ML-r2SCAN+rVV10 with HSE06 band edges gives ML TiS3/Zn (10-10) (remark: this method failed a lab check) an n-type SBH of 0.2 eV.
ML-r2SCAN+rVV10 with HSE06 band edges predicts that ML MoTe2/AuAl2 (111) (remark: this method failed a lab check) has an n-type SBH of 0.5 eV.
ML-r2SCAN+rVV10 with HSE06 band edges gives ML MoSe2/HfSiS (remark: this method failed a lab check) an n-type SBH of 1.0 eV.
ML-r2SCAN+rVV10 with HSE06 band edges gives ML GaTe/Zr (0001) (remark: this method failed a lab check) an n-type SBH of 0.8 eV.
ML-r2SCAN+rVV10 with HSE06 band edges predicts that monolayer antimonene on CoSi2(110) (remark: this method failed a lab check) has an n-type SBH of 0.8 eV.
ML-r2SCAN+rVV10 with HSE06 band edges gives ML SnSe/Au (111) (remark: this method failed a lab check) an n-type SBH of 1.0 eV.
ML-r2SCAN+rVV10 with HSE06 band edges gives monolayer SnSe2 on Al(111) (remark: this method failed a lab check) an n-type SBH of 0.4 eV.
ML-r2SCAN+rVV10 with HSE06 band edges predicts that monolayer BiOI on Cd(10-10) (remark: this method failed a lab check) has an n-type SBH of -0.4 eV.
ML-r2SCAN+rVV10 with HSE06 band edges gives ML PdS2/graphite (remark: this method failed a lab check) an n-type SBH of 0.7 eV.
ML-r2SCAN+rVV10 with HSE06 band edges gives ML ZrSe2/Ni (111) (remark: this method failed a lab check) an n-type SBH of 0.3 eV.
ML-r2SCAN+rVV10 with HSE06 band edges gives ML BiOI/Zr (0001) (remark: this method failed a lab check) an n-type SBH of -0.7 eV.
ML-r2SCAN+rVV10 with HSE06 band edges gives ML MoTe2/VN (100) (remark: this method failed a lab check) an n-type SBH of 0.3 eV.
ML-r2SCAN+rVV10 with HSE06 band edges predicts that monolayer PbI2 on TiC(100) (remark: this method failed a lab check) has an n-type SBH of 0.3 eV.
ML-r2SCAN+rVV10 with HSE06 band edges gives ML MoSi2N4/RuO2 (110) (remark: this method failed a lab check) an n-type SBH of 1.5 eV.
ML-r2SCAN+rVV10 with HSE06 band edges gives ML PbI2/ZrSiTe (remark: this method failed a lab check) an n-type SBH of 0.7 eV.
ML-r2SCAN+rVV10 with HSE06 band edges gives monolayer MoTe2 on TaS2 (remark: this method failed a lab check) an n-type SBH of 1.4 eV.